According to ML-r2SCAN+U, a neutral O vacancy in KLi8CaFe2O9 (C2/m) (O-rich) has a formation energy of 2.9 eV.
According to ML-DFT-r2SCAN, an isolated Si impurity in copper has a solution enthalpy referenced to the pure solute element of -0.2 eV.
According to ML-DFT-r2SCAN, the (113) surface of Sc3ZrAl2 (P4/mmm) has an adsorption energy of CO calculated with the r²SCAN functional of -3.4 eV.
At the ML-DFT-HSE06 level, ZrY2O6 (P21/c) shows a predicted band-gap energy of 5.1 eV.
At the ML-r2SCAN+rVV10 with HSE06 band edges level, ML MoSSe (Se side down) supported on Cd(10-10) (remark: this method failed a lab check) shows an n-type barrier height of 0.7 eV.
At the ML-DFT-r2SCAN level, TbCdGa (P-62m) shows a bulk modulus B of 77 GPa.
At the ML-r2SCAN+rVV10 level, Al(111) on Mo5Si3(101) (W5Si3 structure) (remark: this method failed a lab check) shows a W_sep of 3.2 J/m².
According to ML-DFT-r2SCAN, the Cu4ScSe4(10-10) surface (P-3m1) has a surface energy of 0.3 J/m².
According to ML-DFT-r2SCAN, the Th3Sc30Co3Bi13Sb9(0001) surface (P-3m1) has a r²SCAN ΔE_ads(H) of -1.0 eV.
At the ML-DFT-r2SCAN level, KCsSe (P4/nmm) shows an effective mass (holes) of 2.7 m0.
According to ML-DFT-r2SCAN, the MgAl2GeAs4(120) surface (Pmn2_1) has a surface energy of 0.7 J/m².
At the ML-DFT-r2SCAN level, ScCu10AsW3 (Im-3) shows an E_f of 0.1 eV atom⁻¹.